- VRu2Pt6 (C2/m): ML-r2SCAN product of resistivity and electron mean free path along the least favourable axis 11.7 ×10⁻¹⁶ Ω m²
- Na2SnGa (P4/mmm): ML-r2SCAN product of resistivity and electron mean free path along the least favourable axis 23.5 ×10⁻¹⁶ Ω m²
- Hf3Be2C4 (C2/c): ML-r2SCAN product of resistivity and electron mean free path along the least favourable axis 59 ×10⁻¹⁶ Ω m²
- YPdAs (P-62m): ML-r2SCAN product of resistivity and electron mean free path along the least favourable axis 215 ×10⁻¹⁶ Ω m²
- La2Ga2Al (Fdd2): ML-r2SCAN product of resistivity and electron mean free path along the least favourable axis 31.8 ×10⁻¹⁶ Ω m²
- As3SnSe2 (P21/m): ML-r2SCAN product of resistivity and electron mean free path along the least favourable axis 118 ×10⁻¹⁶ Ω m²
- Sc6Se5Ir (Cmmm): ML-r2SCAN product of resistivity and electron mean free path along the least favourable axis 34.2 ×10⁻¹⁶ Ω m²
- YPt2GaGe (P4/nmm): ML-r2SCAN product of resistivity and electron mean free path along the least favourable axis 27.1 ×10⁻¹⁶ Ω m²